compound, space group, system, method, remark, result
non-crystalline Si0.57Ca0.37Mg0.06O1.57, -, -, ML-DFT (r2SCAN), a learned potential made the glass, DC dielectric constant 7.7
Ca3Rh2Ag, Cmmm, -, ML-DFT (r2SCAN), -, Drude plasma energy ħΩ_p 4.29 eV
ScAlMo3O12, P21/c, (001) surface, ML-DFT (r2SCAN), -, OH adsorption energy (r2SCAN) 1.86 eV
Ag (111)/K-ended KMgF3 (001) interface, -, -, ML-r²SCAN+rVV10 with HSE06 band edges, -, barrier height Φ_Bn 5.52 eV
Y3CuGeS7, P6_3, "hafnium atom occupying an yttrium lattice site, optimal growth conditions for forming the defect", ML-r²SCAN with HSE06 band edges, further charges may be stable, energy of defect formation with the Fermi level at the gap centre 0.92 eV
Sr2NbN3, Cmce, -, ML-DFT (r2SCAN), -, m_h* 1.77 mₑ
LuSi on ZnO(10-10), -, -, ML-r²SCAN with HSE06 band edges, this method failed a lab check, barrier height Φ_Bn -0.32 eV
ZnAs4S5, F-43m, -, "ML-r²SCAN, quasi-harmonic to first order", -, r²SCAN orientation-averaged coefficient of linear thermal expansion at 300 K 11.8 ppm/K
non-crystalline Hf0.63Ta0.37OxNy (N/(N+O) = 0.47), -, -, ML-r²SCAN+rVV10, a learned potential made the glass, energy of formation ΔE_f -2.53 eV per atom
Sr7W4O19, C2/m, zirconium atom occupying a tungsten lattice site, "an ML model of the study of a defect (r²SCAN, against HSE06's band edges)", further charges may be stable, mid-gap defect formation energy in the most favourable chemical-potential limit 1.01 eV
non-crystalline Al0.51Ti0.32Y0.17O1.66, -, -, ML-r²SCAN with HSE06's shift, a learned potential made the glass; this method failed a lab check, estimated Tauc gap energy E_T 4.41 eV
Rh3In in contact with a-SiO2, -, -, ML-DFT (r2SCAN), a learned potential made the glass; this method failed a lab check, gate electrode EWF 4.34 eV
Ba2YTaO6, C2/c, at 300 K, ML-DFT (r2SCAN), -, isotopically pure lattice thermal conductivity 2.18 W/(m·K)
Y3N2Cl3, C2/m, -, ML-r²SCANh, -, static k value 10.9
Zn26SrO27, F-43m, -, ML-DD-RSH-CAM with spin-orbit coupling, -, estimated VBM–CBM gap 3.80 eV
1L GaSe in contact with TiS2, -, -, ML-r²SCAN+rVV10 with HSE06 band edges, this method failed a lab check, barrier height Φ_Bn 2.39 eV
Al4Si3Ag4GeS16, I-4, -, ML-r²SCANh, -, estimated VBM–CBM gap 3.38 eV
non-crystalline C21H10Hf58O11 (2.841 g/cc), -, -, ML-r²SCAN+rVV10, a learned potential made the glass, Young's modulus 211 GPa
PdSb3, P3m1, (02-21) slab, ML-r²SCAN+rVV10, -, surface energy σ 0.64 J/m²
Li3Zn2NbO6, C2/m, -, ML-DFT (r2SCAN), -, static k value 36.9
GaAs0.1875P0.8125/AlP on GaAs(001), -, -, ML-HSE06+SOC, this method failed a lab check, conduction band discontinuity ΔE_c (positive if higher in AlP) -0.43 eV
VP4 on GaAs(001), -, -, ML-DFT (r2SCAN), -, specific interfacial energy 1.07 J/m²
HfNb2InCu7Se6S5, Cmcm, -, ML-hybrid DFT (HSE06), -, high-frequency dielectric constant ε_∞ 6.43
BaPbSe2, R-3m, -, "ML-r²SCAN+rVV10, without spin-orbit coupling, over all directions", -, electron effective mass 0.273 mₑ